Formula, Symmetry, System, Method, Formation energy [eV]
Ga3MnEu, I4mm, "neutral vacancy on the gallium sublattice, μ_Ga at the Ga-rich limit", ML-r2SCAN meta-GGA, 1.47
Sn2In3PtCa3, P-62m, "neutral vacancy on the calcium sublattice, μ_Ca at the Ca-rich limit", ML-r2SCAN meta-GGA, 2.82
CdLa2N, Cmcm, "neutral vacancy on the cadmium sublattice, μ_Cd at the Cd-rich limit", ML-r2SCAN meta-GGA, 1.29
Ni2Co3Fe, P2/c, "neutral vacancy on the iron sublattice, μ_Fe at the Fe-rich limit", ML-r2SCAN meta-GGA, 2.00